Output of a DFT surrogate for real and hypothetical materials.

HfO2 with a crystalline WZrN2 metal gate, with 4.5 interfacial O atoms per nm² was studied in ML-r2SCAN (remark: a learned potential made the glass; this method failed a lab check), where its effective work function equals 4.4 eV.
Within ML-r2SCAN, HfZr on amorphous HfSiO4 (remark: a learned potential made the glass; this method failed a lab check) is found to have an effective work function of 3.9 eV.
Fe3Ga on amorphous ZrO2 was studied in ML-r2SCAN (remark: a learned potential made the glass; this method failed a lab check), where its effective work function equals 4.2 eV.
Al2O3 with a crystalline Hf3Al metal gate, with 7 interfacial O atoms per nm² was studied in ML-r2SCAN (remark: a learned potential made the glass; this method failed a lab check), where its effective work function equals 3.4 eV.
Within ML-r2SCAN, HfO2 with a Ta3Ba metal gate, with 4.5 interfacial O atoms per nm² (remark: a learned potential made the glass; this method failed a lab check) is found to have an effective work function of 3.3 eV.
ZrO2 with a Pb3Tc metal gate was studied in ML-r2SCAN (remark: a learned potential made the glass; this method failed a lab check), where its effective work function equals 4.1 eV.
crystalline MoNb on amorphous HfO2 with 7 O/nm² between them was studied in ML-r2SCAN (remark: a learned potential made the glass; this method failed a lab check), where its effective work function equals 4.3 eV.
Within ML-r2SCAN, ZrO2 with a PbTa metal gate (remark: a learned potential made the glass; this method failed a lab check) is found to have an effective work function of 4.2 eV.
Al2O3 with an AlOs metal gate, with 4.5 interfacial O atoms per nm² was studied in ML-r2SCAN (remark: a learned potential made the glass; this method failed a lab check), where its effective work function equals 4.4 eV.
crystalline Mg3MoN4 on amorphous Al2O3 was studied in ML-r2SCAN (remark: a learned potential made the glass; this method failed a lab check), where its effective work function equals 3.7 eV.
Within ML-r2SCAN, SiO2 with an Os3Sr metal gate (remark: a learned potential made the glass; this method failed a lab check) is found to have an effective work function of 3.0 eV.
Within ML-r2SCAN, MgSc on amorphous Al2O3 (remark: a learned potential made the glass; this method failed a lab check) is found to have an effective work function of 3.4 eV.